Predictions of a model fitted to DFT for possibly hypothetical materials (not calculations):

We ran ML-r²SCAN on Os2Ca2Ba3S7O4 (space group No. 5) and found that its shear modulus G is 22.1 GPa.
When Sn2Cs5 (space group No. 166) is calculated with ML-r²SCAN+rVV10, the shear modulus G is 4.85 GPa.
We ran ML-r²SCAN+rVV10 on Ni3Ga4O9 (space group No. 227) and found that its shear modulus G is 90 GPa.
When AlOs2Fe2Ti2Sb (space group No. 115) is calculated with ML-r²SCAN, the shear modulus G is 136 GPa.
We ran ML-r²SCAN on CuAl12Ge3 (space group No. 47) and found that its shear modulus G is 26.1 GPa.
When RbGeON (space group No. 24) is calculated with ML-r²SCAN, the shear modulus G is 37.7 GPa.
We ran ML-r²SCAN on AlCoMnTa (space group No. 216) and found that its shear modulus G is 151 GPa.
We ran ML-r²SCAN on Fe2BaO3 (space group No. 141) and found that its shear modulus G is 38.6 GPa.
We ran ML-r²SCAN+rVV10 on WFeNbBa3S9 (space group No. 6) and found that its shear modulus G is 23.1 GPa.
When Ti4Ca4NaO2N (space group No. 164) is calculated with ML-r²SCAN, the shear modulus G is 35.8 GPa.
We ran ML-r²SCAN+rVV10 on Ta2Pd (space group No. 139) and found that its shear modulus G is 72 GPa.
When In4CoSr (space group No. 51) is calculated with ML-r²SCAN, the shear modulus G is 35.0 GPa.